Calculated results with some random noise added

Task: estimate the approximate HSE06 hybrid DFT result for a nearest-neighbor Ti_Zr–Fᵢ pair in m-ZrO₂ (remark: Ti_Zr–F_i can rearrange into a lower defect; F_i can rearrange into a lower defect).
Answer: E_b (isolated defects minus complex) for (Ti_Zr–Fᵢ)⁻¹ formed from Ti_Zr⁰ + Fᵢ⁻¹ 0.78 eV

Q: What does approximate HSE06 hybrid DFT give for a nearest-neighbor C_S–O_S pair in 2H-WS₂?
A: The E_b (isolated defects minus complex) for (C_S–O_S)⁻² formed from C_S⁻² + O_S⁰ is -0.32 eV.

Q: What does approximate HSE06 hybrid DFT give for a nearest-neighbor Ge_Si–Va_Si pair in 4H-SiC (remark: Ge_Si–v_Si can rearrange into a lower defect; v_Si can rearrange into a lower defect)?
A: The E_b (isolated defects minus complex) for (Ge_Si–Va_Si)⁻³ formed from Ge_Si⁰ + Va_Si⁻³ is 0.21 eV.

Task: estimate the approximate HSE06 hybrid DFT result for a nearest-neighbor Au_Si–Feᵢ pair in diamond cubic Si (Fd-3m).
Answer: E_b (isolated defects minus complex) for Fermi energy at the conduction band edge 0.81 eV

Q: What does approximate HSE06 hybrid DFT give for a nearest-neighbor Ca_Hf–Mg_Hf pair in m-HfO₂ (remark: the host may rearrange around Ca_Hf–Mg_Hf(0); the host may rearrange around Ca_Hf(0))?
A: The E_b (isolated defects minus complex) for neutral defects is 0.97 eV.

Task: estimate the approximate HSE06 hybrid DFT result for a nearest-neighbor B_Si–Va_O pair in HfSiO₄ (I4₁/amd).
Answer: E_b (isolated defects minus complex) for (B_Si–Va_O)⁻¹ formed from B_Si⁻¹ + Va_O⁰ -0.77 eV

Task: estimate the approximate HSE06 hybrid DFT result for a nearest-neighbor Sn_Si–Zr_Si pair in alpha-quartz SiO₂ (remark: the host may rearrange around Sn_Si–Zr_Si(-1)).
Answer: E_b (isolated defects minus complex) for (Sn_Si–Zr_Si)⁻¹ formed from Sn_Si⁻¹ + Zr_Si⁰ -0.37 eV

Q: What does approximate HSE06 hybrid DFT give for a nearest-neighbor C_O–Zn_Al pair in α-Al₂O₃ (R-3c) (remark: C_O–Zn_Al(-2) is lower with its parts further apart)?
A: The E_b (isolated defects minus complex) for (C_O–Zn_Al)⁻² formed from C_O⁻¹ + Zn_Al⁻¹ is -0.31 eV.

Q: What does approximate HSE06 hybrid DFT give for a nearest-neighbor Si_Al–Zn_Al pair in wurtzite AlN?
A: The E_b (isolated defects minus complex) for neutral defects is 5.62 eV.

Q: What does approximate HSE06 hybrid DFT give for a nearest-neighbor F_O–Mg_Ti pair in tetragonal SrTiO₃ (I4/mcm) (remark: sensitive to the host's soft mode; the perfect host can distort, which the reference lacks; the host may rearrange around Mg_Ti(0))?
A: The E_b (isolated defects minus complex) for neutral defects is 2.21 eV.

Q: What does approximate HSE06 hybrid DFT give for a nearest-neighbor Zn_Ga–Va_N pair in alpha-GaN?
A: The E_b (isolated defects minus complex) for Fermi energy at the conduction band edge is 1.13 eV.

Task: estimate the approximate HSE06 hybrid DFT result for N on O's site next to Sr on Hf's site in HfZrO4 (Pc) (an ordered alloy) (remark: the host may rearrange around N_O–Sr_Hf(+6); N_O–Sr_Hf(+6) may not be converged; the host may rearrange around N_O(+5); N_O(+5) may not be converged; the host may rearrange around Sr_Hf(+1)).
Answer: E_b (isolated defects minus complex) for (N_O–Sr_Hf)⁺⁶ formed from N_O⁺⁵ + Sr_Hf⁺¹ 0.88 eV

Q: What does approximate HSE06 hybrid DFT give for Cl on Te's site next to Cl on Te's site in zinc-blende CdTe (F-43m) (remark: the host may rearrange around Cl_Te–Cl_Te(0))?
A: The E_b (isolated defects minus complex) for neutral defects is 0.1 eV.

Task: estimate the approximate HSE06 hybrid DFT result for a nearest-neighbor Ga_Zn–Sn_Zn pair in wurtzite ZnO (P6₃mc).
Answer: E_b (isolated defects minus complex) for Fermi energy at mid-gap -1.09 eV

Task: estimate the approximate HSE06 hybrid DFT result for Be on In's site next to interstitial H in zinc-blende InP (F-43m).
Answer: E_b (isolated defects minus complex) for (Be_In–Hᵢ)⁰ formed from Be_In⁻¹ + Hᵢ⁺¹ 0.61 eV

Q: What does approximate HSE06 hybrid DFT give for N on O's site next to a vacancy of Ga in β-Ga2O3 (C2/m) (remark: N_O–v_Ga(+1) can rearrange into a lower defect; N_O–v_Ga can rearrange into a lower defect; v_Ga(+1) can rearrange into a lower defect; the host may rearrange around v_Ga(+1); v_Ga can rearrange into a lower defect)?
A: The E_b (isolated defects minus complex) for (N_O–Va_Ga)⁺¹ formed from N_O⁰ + Va_Ga⁺¹ is 4.64 eV.

Q: What does approximate HSE06 hybrid DFT give for a nearest-neighbor B_Ga–Si_Ga pair in zinc-blende GaAs?
A: The E_b (isolated defects minus complex) for (B_Ga–Si_Ga)⁺¹ formed from B_Ga⁰ + Si_Ga⁺¹ is 0.05 eV.

Task: estimate the approximate HSE06 hybrid DFT result for a nearest-neighbor Va_La–Va_O pair in A-type La₂O₃.
Answer: E_b (isolated defects minus complex) for (Va_La–Va_O)⁻¹ formed from Va_La⁻³ + Va_O⁺² 1.19 eV

Task: estimate the approximate HSE06 hybrid DFT result for a nearest-neighbor Mg_In–Va_O pair in bixbyite In₂O₃.
Answer: E_b (isolated defects minus complex) for (Mg_In–Va_O)⁺¹ formed from Mg_In⁻¹ + Va_O⁺² 1.18 eV

Q: What does approximate HSE06 hybrid DFT give for a nearest-neighbor Zn_Ga–Hᵢ pair in zinc-blende GaSb (F-43m)?
A: The E_b (isolated defects minus complex) for (Zn_Ga–Hᵢ)⁰ formed from Zn_Ga⁻¹ + Hᵢ⁺¹ is 0.56 eV.

Q: What does approximate HSE06 hybrid DFT give for N on O's site next to a vacancy of O in cubic Y2O3 (Ia-3) (remark: N_O–v_O(+5) may not be converged)?
A: The E_b (isolated defects minus complex) for (N_O–Va_O)⁺⁵ formed from N_O⁺³ + Va_O⁺² is -1.26 eV.